Surrogate-model predictions

## Ca(111) with an YMg(100) overlayer
ML-r2SCAN+rVV10 results
work of separation: 1.31 J/m2

## InAs(111)A with a Mg<sub>4</sub>Ta<sub>2</sub>O<sub>9</sub>(0001) overlayer
ML-r2SCAN+rVV10 results
work of separation: 0.66 J/m2

## Fm-3m Ir(110) on Ibam Ba2ZnBi2(011)
ML-r2SCAN+rVV10 results
remark: this method failed a lab check: work of separation
work of separation: 2.69 J/m2

## P4/mbm V3B2(100) on Pnma NdRhO3(011)
ML-r2SCAN+rVV10 results
remark: this method failed a lab check: work of separation
work of separation: 4.91 J/m2

## R-3c Al2O3(0001) on Fm-3m AgBr(110)
ML-r2SCAN+rVV10 results
work of separation: 1 J/m2

## HfSiO<sub>4</sub>(101) with a MgAg(110) overlayer
ML-r2SCAN+rVV10 results
remark: this method failed a lab check: work of separation
work of separation: 1.65 J/m2

## HfSe<sub>3</sub>(101) with a CoB(110) overlayer
ML-r2SCAN+rVV10 results
remark: this method failed a lab check: work of separation
work of separation: 1.78 J/m2

## ZrGe(110) with an YPt<sub>2</sub>(100) overlayer
ML-r2SCAN+rVV10 results
work of separation: 2.87 J/m2

## Fd-3m Pd13Te3(111) on P6/mmm NbB2(0001)
ML-r2SCAN+rVV10 results
work of separation: 4.43 J/m2

## Pnma NdBO3(100) on Fm-3m CaO(100)
ML-r2SCAN+rVV10 results
work of separation: 0.85 J/m2

## HfSe<sub>3</sub>(101) with a CaS(100) overlayer
ML-r2SCAN+rVV10 results
work of separation: 0.3 J/m2

## YNiSb(110) with a MoP(10-11) overlayer
ML-r2SCAN+rVV10 results
remark: this method failed a lab check: work of separation
work of separation: 2.66 J/m2

## RuAl(110) with a TiO(20-1) overlayer
ML-r2SCAN+rVV10 results
work of separation: 3.32 J/m2

## BaZrN<sub>2</sub>(001) with a SrAs(10-10) overlayer
ML-r2SCAN+rVV10 results
work of separation: 0.68 J/m2

## Zn<sub>2</sub>PN<sub>3</sub>(100) with an YMg(110) overlayer
ML-r2SCAN+rVV10 results
remark: this method failed a lab check: work of separation
work of separation: 2.14 J/m2

## Cu(001)/SnO2-terminated BaSnO<sub>3</sub>(001) stack
ML-r2SCAN+rVV10 results
remark: this method failed a lab check: a work of adhesion's change between two substrates
work of separation: 1.66 J/m2

## InGaP<sub>2</sub>(100) [zincblende (110)] with a BaMoO<sub>3</sub>(100) overlayer
ML-r2SCAN+rVV10 results
remark: this method failed a lab check: work of separation
work of separation: 1.08 J/m2

## P-3m1 Co2AlSi2(11-20) on Fm-3m PtSn2(110)
ML-r2SCAN+rVV10 results
work of separation: 2.18 J/m2

## V<sub>3</sub>S(110) with an Al(110) overlayer
ML-r2SCAN+rVV10 results
work of separation: 2.42 J/m2

## LaB<sub>6</sub>(111) with an YCu<sub>5</sub>(0001) overlayer
ML-r2SCAN+rVV10 results
work of separation: 2.55 J/m2

## ZnIn<sub>2</sub>Te<sub>4</sub>(100) with a Pt<sub>2</sub>Si(100) overlayer
ML-r2SCAN+rVV10 results
remark: this method failed a lab check: work of separation
work of separation: 1.22 J/m2

## cubic CsPbBr<sub>3</sub>(100) with a Mo<sub>2</sub>N(001) overlayer
ML-r2SCAN+rVV10 results
remark: this method failed a lab check: work of separation
work of separation: 1.04 J/m2

## ZnAl<sub>2</sub>O<sub>4</sub>(110) with an Ag<sub>2</sub>SeO<sub>4</sub>(011) overlayer
ML-r2SCAN+rVV10 results
work of separation: 1.25 J/m2

## Pmmn RuB2(001) on C2/c Pd5B2(100)
ML-r2SCAN+rVV10 results
work of separation: 3.55 J/m2

## Ta<sub>2</sub>B(001) with a NbIr(100) overlayer
ML-r2SCAN+rVV10 results
work of separation: 5.82 J/m2

## SiO<sub>2</sub>(101) [P4<sub>1</sub>2<sub>1</sub>2] with a GaPO<sub>4</sub>(0001) overlayer
ML-r2SCAN+rVV10 results
work of separation: 2.81 J/m2

## RbHoS<sub>2</sub>(0001) with an IrSi(011) overlayer
ML-r2SCAN+rVV10 results
remark: this method failed a lab check: work of separation
work of separation: 0.32 J/m2

## La(111) on Mo-ended MoB2(0001) (rhombohedral MoB2 structure)
ML-r2SCAN+rVV10 results
remark: this method has passed no lab check, and failed one on pairs that react
work of separation: 2.99 J/m2

## I4/mmm In(001) on P63/mmc InGaO3(10-12)
ML-r2SCAN+rVV10 results
remark: this method failed a lab check: work of separation
work of separation: 1.2 J/m2

## Cr<sub>3</sub>Si(111) with a LaGa<sub>2</sub>(0001) overlayer
ML-r2SCAN+rVV10 results
work of separation: 3.79 J/m2

## Cmcm BaPd(010) on Cmcm SrSn(001)
ML-r2SCAN+rVV10 results
work of separation: 0.87 J/m2

## NiAs(10-11) with a Ni(110) overlayer
ML-r2SCAN+rVV10 results
work of separation: 3.86 J/m2